Q: What does ML-r²SCAN give for Ca3MgSn2 (#62)?
A: The energy of formation is -0.7 eV per atom.

Q: What does ML-r²SCAN give for the Rh2TiGe (102) surface (#139)?
A: The work function is 4.1 eV.

Task: estimate the ML-r²SCAN result for a pair of B_In and In_B antisite defects in InBP2 (#160) (charge: 0).
Answer: energy to exchange two nearby atoms 0.3 eV

Q: What does ML-HSE06 + SOC give for MgS/ZnS on GaAs(001) (remark: this method failed a lab check)?
A: The hole barrier from the first layer into the second is -1.2 eV.